Machine-learning estimates:

Crystal & Method & Remark & Elastic modulus (E) [GPa] \\
\hline
a-Si0.59Ca0.41O0.61N0.66 & ML-r2SCAN+rVV10 & a learned potential made the glass & 115 \\